# Learned estimates of DFT results for possibly hypothetical materials (not first-principles results)

IrMn₄Mo (F-43m) by ML-DFT (r2SCAN) => L* 83